Predictions of a model fitted to DFT (not simulated directly)

ML-r2SCAN+rVV10 with HSE06 band edges run on Sn(100)/Ta3N5(110) interface finished: electron injection barrier = 0.25 eV
ML-r2SCAN+rVV10 with HSE06 band edges run on Pt3Sn(111)/Sr-terminated SrHfO3(010) interface finished: electron injection barrier = 2.96 eV
ML-r2SCAN+rVV10 with HSE06 band edges run on Pb(001)/BaO-terminated BaSnO3(001) interface finished: electron injection barrier = -0.16 eV
ML-r2SCAN+rVV10 with HSE06 band edges run on La(001)/ThO2(111) interface finished: electron injection barrier = 1.26 eV
ML-r2SCAN+rVV10 with HSE06 band edges run on K(110)/tetragonal zirconia-structured ZrO2(001) interface finished: electron injection barrier = 0.46 eV
ML-r2SCAN+rVV10 with HSE06 band edges run on Ru(0001) on BeAl2O4(101) (olivine structure) finished: electron injection barrier = 4.71 eV
ML-r2SCAN+rVV10 with HSE06 band edges run on Cu(111)/polar orthorhombic hafnia-structured ZrO2(100) interface finished: electron injection barrier = 1.38 eV
ML-r2SCAN+rVV10 with HSE06 band edges run on Hf(0001)/KBr(110) interface finished: electron injection barrier = 1.23 eV